Ca1 In4 Zn2 (#65)
functional: ML-DFT (r2SCAN)
ε″ (interband, 1 eV): 58

Al2 Fe2 Ga1 Ni1 Tl2 (#115)
functional: ML-DFT (r2SCAN)
ε″ (interband, 1 eV): 35.5

Al3 Au2 Mn7 Os3 Sn3 (#160)
functional: ML-DFT (r2SCAN)
ε″ (interband, 1 eV): 30.9

As1 Ca2 Ga3 Li4 (#115)
functional: ML-DFT (r2SCAN)
ε″ (interband, 1 eV): 17.3